Output of a DFT surrogate for possibly hypothetical materials

LiKSO$_4$ in Pmm2 by ML-r²SCAN → electron effective mass 0.6 m_e
Sr$_2$Ba$_2$Ge$_3$Te$_9$Cl$_2$ in Pnma by ML-r2SCAN+rVV10 → electron effective mass 0.5 m_e
Te$_4$Mo$_3$W$_3$Se$_{14}$ in P6$_3$ by ML-r2SCAN+rVV10 → electron effective mass 1.2 m_e
SnMg$_2$S$_4$ in Fd$\bar{3}$m by ML-r2SCAN+rVV10, without spin-orbit coupling, over all directions → electron effective mass 0.22 m_e